Surrogate-model predictions

estimated r2SCAN+rVV10 gives a film of hexagonal ZrNi₃ (101̄1) on trigonal MgAl₂C₂ (101̄1) (remark: this method failed a lab check: work of separation) a work of separation W_sep of 3.2 J m-2.

estimated r2SCAN+rVV10 gives a film of hexagonal AlB₂ (101̄2) on cubic GaN (110) (remark: this method failed a lab check: work of separation) a work of separation W_sep of 2.1 J m-2.

estimated r2SCAN+rVV10 predicts that a film of orthorhombic VB (001) on hexagonal SrAs (101̄0) (remark: this method failed a lab check: work of separation) has a work of separation W_sep of 2.2 J m-2.

estimated r2SCAN+rVV10 predicts that a film of cubic Ta₃Al₂C (110) on monoclinic HfO₂ (101̄) (remark: this method failed a lab check: work of separation) has a work of separation W_sep of 2.3 J m-2.

estimated r2SCAN+rVV10 gives I4/mmm NbGa3(001) on P-421m BaTe3(001) (remark: this method failed a lab check: work of separation) a work of separation W_sep of 1.4 J m-2.

estimated r2SCAN+rVV10 gives a film of cubic BeTe (110) on orthorhombic AgCuS (010) a work of separation W_sep of 0.7 J m-2.

estimated r2SCAN+rVV10 gives a film of tetragonal TiAl (101) on cubic Ca (110) a work of separation W_sep of 1.6 J m-2.

estimated r2SCAN+rVV10 gives Fm-3m Li2Se(110) on F-43m TiCoSb(110) a work of separation W_sep of 1.4 J m-2.